YCuS2 (Pnma), Mg on Y's site, in the growth that favours it most by ML-r²SCAN with HSE06 band edges (remark: further charges may be stable) => formation energy with Fermi level in mid gap 0.10 eV
TbBi2O4Br (#123), H in an interstitial position (H_i), in the growth regime where the defect forms most readily by ML-r²SCAN with HSE06 band edges (remark: further charges may be stable) => formation energy with Fermi level in mid gap 0.22 eV